Machine-learning estimates, not calculations

ML-estimated r2SCAN+rVV10 predicts that a PbBrF(001)/TbN(100) stack has an ideal work of separation of 0.38 J m-2.

ML-estimated r2SCAN+rVV10 gives a PdGe(011)/YTaO4(010) stack (remark: this method failed a lab check: work of separation) an ideal work of separation of 0.53 J m-2.

ML-estimated r2SCAN+rVV10 gives a TaB(010)/NiSi(001) stack an ideal work of separation of 4.55 J m-2.

ML-estimated r2SCAN+rVV10 predicts that a hexagonal MoS2(0001)/KSmS2(0001) stack has an ideal work of separation of 0.24 J m-2.

ML-estimated r2SCAN+rVV10 gives a K2S(110)/Sr2SnS4(100) stack an ideal work of separation of 0.57 J m-2.

ML-estimated r2SCAN+rVV10 predicts that I4/mcm TiSb2(110) on P4/mmm MnPt(001) has an ideal work of separation of 2.78 J m-2.

ML-estimated r2SCAN+rVV10 gives a Mo(111)/rhombohedral LaAlO3(01-12) stack (remark: this method failed a lab check: work of separation) an ideal work of separation of 1.84 J m-2.

ML-estimated r2SCAN+rVV10 gives a Mo2C(010)/ZrTe(10-11) stack an ideal work of separation of 3.67 J m-2.

ML-estimated r2SCAN+rVV10 gives a Pt2B(0001)/Pd3S(111) stack an ideal work of separation of 3.13 J m-2.

ML-estimated r2SCAN+rVV10 predicts that a Mo3Ga(100)/Pt(100) stack has an ideal work of separation of 5.71 J m-2.

ML-estimated r2SCAN+rVV10 predicts that a LaRu2(110)/Hf5Te4(100) stack has an ideal work of separation of 2.18 J m-2.

ML-estimated r2SCAN+rVV10 predicts that I-42d CuGaS2(110) on Ama2 Sr2GeSe4(100) has an ideal work of separation of 0.7 J m-2.

ML-estimated r2SCAN+rVV10 gives I4/mcm TiSb2(101) on Fd-3m YPt2(100) an ideal work of separation of 2.65 J m-2.

ML-estimated r2SCAN+rVV10 predicts that a TmN(100)/PbI2(0001) stack has an ideal work of separation of 0.33 J m-2.

ML-estimated r2SCAN+rVV10 predicts that a Th(111)/SiC(110) [F-43m] stack (remark: this method failed a lab check: work of separation) has an ideal work of separation of 3.32 J m-2.

ML-estimated r2SCAN+rVV10 predicts that Fm-3m Al(110) on P63/mmc PtSb(10-10) has an ideal work of separation of 1.74 J m-2.

ML-estimated r2SCAN+rVV10 gives a Bi2O2Te(103)/Sr2Nb2O7(010) stack an ideal work of separation of 0.55 J m-2.

ML-estimated r2SCAN+rVV10 gives a Co2Si(001)/Hf2Ge(112) stack an ideal work of separation of 3.85 J m-2.

ML-estimated r2SCAN+rVV10 gives a BaS3(100)/BaCu2S2(100) stack an ideal work of separation of 0.92 J m-2.

ML-estimated r2SCAN+rVV10 gives a Ti9Se2(100)/TiC(100) stack an ideal work of separation of 3.75 J m-2.

ML-estimated r2SCAN+rVV10 predicts that P4/mmm MnAl(001) on Pnma PdSi(011) has an ideal work of separation of 3.04 J m-2.

ML-estimated r2SCAN+rVV10 gives Cmcm Hf3AlN(001) on Pnma IrGe(011) an ideal work of separation of 3.58 J m-2.

ML-estimated r2SCAN+rVV10 predicts that Zr(0001) on TaC(110) (rock salt structure) (remark: this method has passed no lab check, and failed one on pairs that react) has an ideal work of separation of 5.36 J m-2.

ML-estimated r2SCAN+rVV10 gives a Co2B(101)/ZnSe(111)A stack (remark: this method failed a lab check: work of separation) an ideal work of separation of 1.36 J m-2.